crystal	space group	functional	atomization energy per atom with SOC [eV per atom]
Li3YBi2Se6	C2/m	ML-r2SCAN+rVV10	3.53
trigonal Y3ZnCuAg	P-3m1, trigonal	ML-r2SCAN meta-GGA	3.72
monoclinic N2Rh3Ir4	C2/m, monoclinic	ML-r2SCAN meta-GGA	5.60
orthorhombic Ca2CuIrN2	Pmmm, orthorhombic	ML-r2SCAN meta-GGA	4.73
Zr2Ti6Au3S10	Amm2	ML-r2SCAN meta-GGA	5.13
rhombohedral sodium metaphosphate	R-3, rhombohedral	ML-r2SCAN meta-GGA	4.97
orthorhombic ordered CaAl0.75Ga0.25Au4	Cmcm, orthorhombic	ML-r2SCAN meta-GGA	3.86
rhombohedral LiMn9GaNi9Sb4	R3m, rhombohedral	ML-r2SCAN meta-GGA	3.76
WNiIr4	Cmmm	ML-r2SCAN meta-GGA	6.49
tetragonal RhAuIn2	P4/mmm, tetragonal	ML-r2SCAN meta-GGA	3.63
orthorhombic Nb3V2Mo3	Immm, orthorhombic	ML-r2SCAN meta-GGA	5.77
orthorhombic Pd4Ag2Au3	Pmmm, orthorhombic	ML-r2SCAN meta-GGA	3.78
orthorhombic ScGa2NiCu2Al3	Amm2, orthorhombic	ML-r2SCAN meta-GGA	4.05
cubic HfNiRhIn	F-43m, cubic	ML-r2SCAN meta-GGA	5.14
monoclinic Sr2Ga3Si4	Cm, monoclinic	ML-r2SCAN meta-GGA	3.69
rhombohedral Hf4GaCo14Pd42Au3	R-3m, rhombohedral	ML-r2SCAN meta-GGA	4.54
monoclinic Ba2CaYTe4	P2/m, monoclinic	ML-r2SCAN+rVV10	4.40
tetragonal Ti2MnCu	P4/mmm, tetragonal	ML-r2SCAN meta-GGA	4.21
rhombohedral Zr3Ir3SiP2	R-3m, rhombohedral	ML-r2SCAN meta-GGA	6.49
triclinic MnCo10PdRh2	P-1, triclinic	ML-r2SCAN meta-GGA	4.60
hexagonal La5Sb3S	P6_3/mcm, hexagonal	ML-r2SCAN+rVV10	5.15
rhombohedral Sc8P3TeSe4	R-3m, rhombohedral	ML-r2SCAN+rVV10	5.33
monoclinic BaCa2PbBr8	P2/m, monoclinic	ML-r2SCAN+rVV10	3.57
monoclinic HfZrAlPd4P4	Pm, monoclinic	ML-r2SCAN meta-GGA	5.03
hexagonal HfZnAl	P-6m2, hexagonal	ML-r2SCAN meta-GGA	4.08
tetragonal Ba2Ru4Sn3As	P-4m2, tetragonal	ML-r2SCAN meta-GGA	4.35
La4Sc4In3GaAg4	F-43m	ML-r2SCAN meta-GGA	3.75
tetragonal NbRhPtZn	I-4m2, tetragonal	ML-r2SCAN meta-GGA	5.17
Ta4Ni5Bi5	I-4	ML-r2SCAN meta-GGA	4.48
cubic V2MoMn	Fm-3m, cubic	ML-r2SCAN meta-GGA	4.66
rhombohedral La3Mg2Ir2Au6	R3, rhombohedral	ML-r2SCAN meta-GGA	4.51
orthorhombic Be5O4Cl2	Ibam, orthorhombic	ML-r2SCAN meta-GGA	5.47